Estimated by a model fitted to DFT

When I4/mmm VNi3(001) on Cmcm FeAl6(111) is calculated with ML-predicted r2SCAN+rVV10, the work of separation is 4.35 J/m^2.
We ran ML-predicted r2SCAN+rVV10 on C40 TaGe<sub>2</sub> (0001)/cubic NaF (100) (remark: this method failed a lab check: work of separation) and found that its work of separation is 0.6 J/m^2.